# Neural-network predictions for materials that may not exist (not first-principles results)

When L-Mg₂NF(101) on hexagonal WSe₂(0001) is calculated with ML-r²SCAN+rVV10 with HSE06 band edges, the Ev(film) - Ev(substrate) is 0.24 eV. We ran ML-r²SCAN+rVV10 with HSE06 band edges on monoclinic Al₂O₃(100) on rhombohedral RbSmO₂(10-14) (remark: 4f levels left out) and found that its Ev(film) - Ev(substrate) is -0.93 eV. When rhombohedral MoS₂(0001) on tetragonal ZnF₂(110) is calculated with ML-r²SCAN+rVV10 with HSE06 band edges, the Ev(film) - Ev(substrate) is 4.61 eV. We ran ML-r²SCAN+rVV10 with HSE06 band edges on rhombohedral Ga₂O₃(10-11) on tetragonal Cu₂CdSiTe₄(001) and found that its Ev(film) - Ev(substrate) is -3.70 eV. When orthorhombic LiC(101) on 2H delafossite AgAlO₂(10-10) is calculated with ML-r²SCAN+rVV10 with HSE06 band edges, the Ev(film) - Ev(substrate) is -0.41 eV. When rhombohedral MoS₂(0001) on orthorhombic CaNb₂O₄(100) is calculated with ML-r²SCAN+rVV10 with HSE06 band edges, the Ev(film) - Ev(substrate) is -0.56 eV. We ran ML-r²SCAN+rVV10 with HSE06 band edges on Pnma SrCaSi(100) on Ia-3d Y3Al5O12(110) and found that its Ev(film) - Ev(substrate) is 4.35 eV. We ran ML-r²SCAN+rVV10 with HSE06 band edges on orthorhombic Rb₂Se₃(010) on hexagonal BaAgP(0001) and found that its Ev(film) - Ev(substrate) is -1.62 eV. We ran ML-r²SCAN+rVV10 with HSE06 band edges on TiO₂(110) (P4₂/mnm) on cubic CeO₂(111), lattice match 2 and found that its Ev(film) - Ev(substrate) is 0.16 eV. We ran ML-r²SCAN+rVV10 with HSE06 band edges on rutile-type CoF₂(110) on cubic BaS(100) and found that its Ev(film) - Ev(substrate) is -1.50 eV. We ran ML-r²SCAN+rVV10 with HSE06 band edges on matlockite-type NdOCl(001) on tetragonal ThOSe(001) (remark: 4f levels left out) and found that its Ev(film) - Ev(substrate) is -1.90 eV. We ran ML-r²SCAN+rVV10 with HSE06 band edges on cubic Y₂O₃(110) on cubic GaAs(111)B and found that its Ev(film) - Ev(substrate) is -3.11 eV. We ran ML-r²SCAN+rVV10 with HSE06 band edges on wolframite-type InNbO₄(110) on cubic Si(110), lattice match 2 and found that its Ev(film) - Ev(substrate) is -3.51 eV. When Pa-3 PtAs2(110) on F-43m BeS(110) is calculated with ML-r²SCAN+rVV10 with HSE06 band edges, the Ev(film) - Ev(substrate) is 1.67 eV. When defect chalcopyrite ZnIn₂Se₄(100) on cubic ZnGa₂O₄(100) is calculated with ML-r²SCAN+rVV10 with HSE06 band edges, the Ev(film) - Ev(substrate) is 2.70 eV. We ran ML-r²SCAN+rVV10 with HSE06 band edges on hexagonal InGaO₃(11-20) on cubic CrN(100) and found that its Ev(film) - Ev(substrate) is -2.31 eV.